Surrogate-model predictions

formula & functional & work per unit area to separate the interface into two free surfaces [J/m2] \\
\hline
FeAl$_6$(001) (Cmcm)/NdZn(110) (Pm-3m) interface & ML-estimated r2SCAN+rVV10 & 2.4 \\
Nd$_2$O$_2$Se(0001) (P-3m1)/CaZnF$_4$(001) (I4$_1$/a) interface & ML-estimated r2SCAN+rVV10 & 1.2 \\